Rough figures, taken from calculations and perturbed at random.

Within approximate r²SCAN, the ΔG_seg at grain boundaries for Al dissolved in Au at 700 K comes to about -0.59 eV.
The approximate r²SCAN functional places the ΔG_seg at grain boundaries for Ca solute in hcp Co at 450 K at about -1.64 eV.
We consider O in Mo at 900 K, for which the approximate r²SCAN ΔG_seg at grain boundaries is about -2.54 eV.
Using approximate r²SCAN, we find that the ΔG_seg at grain boundaries for Li dissolved in Mo at 600 K is about -0.59 eV.
Going by approximate r²SCAN, the ΔG_seg at grain boundaries for Fe dissolved in Ru at 800 K should be about -0.21 eV.
If you need the ΔG_seg at grain boundaries for O in Ta at 400 K, approximate r²SCAN gives about -1.36 eV.
Question: For Pd dissolved in Pt at 650 K, what is the ΔG_seg at grain boundaries in approximate r²SCAN? Answer: 0.17 eV.
Checked the approximate r²SCAN ΔG_seg at grain boundaries for Pb dissolved in Mo at 650 K and got about -1.04 eV.
The approximate r²SCAN functional places the ΔG_seg at grain boundaries for Pt dissolved in Mo at 500 K at about -1.45 eV.
